Estimated by a model fitted to DFT

film of WC(11$\bar{2}$0) on Nd(0001) by ML-predicted r²SCAN+rVV10 -> W$_{sep}$ 3.3 J/m²
film of PdCoO$_{2}$(01$\bar{1}$2) on Sr(10$\bar{1}$1) by ML-predicted r²SCAN+rVV10 -> W$_{sep}$ 2.3 J/m²
Ta(110) on top of CrB-structured NbB(010) by ML-predicted r²SCAN+rVV10 (remark: this method has passed no lab check, and failed one on pairs that react) -> W$_{sep}$ 4.8 J/m²
film of Ti(10$\bar{1}$0) on ZrRh$_{3}$(100) by ML-predicted r²SCAN+rVV10 -> W$_{sep}$ 5.7 J/m²
film of La$_{3}$TaO$_{7}$(001) on KHgF$_{3}$(110) by ML-predicted r²SCAN+rVV10 -> W$_{sep}$ 1.3 J/m²
Fd-3m YNi2(100) on P63mc AlN(10-10) by ML-predicted r²SCAN+rVV10 (remark: this method failed a lab check: work of separation) -> W$_{sep}$ 2.7 J/m²
film of CuInSe$_{2}$(110) on Gd$_{3}$BiO$_{3}$(100) by ML-predicted r²SCAN+rVV10 -> W$_{sep}$ 1 J/m²
film of TaC(100) on ZrSiO$_{4}$(110) by ML-predicted r²SCAN+rVV10 (remark: this method failed a lab check: work of separation) -> W$_{sep}$ 1.1 J/m²
C2/m TaAs2(10-1) on I4/mmm Pa(101) by ML-predicted r²SCAN+rVV10 -> W$_{sep}$ 3.3 J/m²
film of ZrN(100) on K$_{2}$PtS$_{2}$(001) by ML-predicted r²SCAN+rVV10 (remark: this method failed a lab check: work of separation) -> W$_{sep}$ 0.5 J/m²
film of NaCl(100) on ZnCl$_{2}$(100) by ML-predicted r²SCAN+rVV10 -> W$_{sep}$ 0.4 J/m²
film of rhombohedral GeTe(11$\bar{2}$0) on AlNbO$_{4}$(110) by ML-predicted r²SCAN+rVV10 -> W$_{sep}$ 0.5 J/m²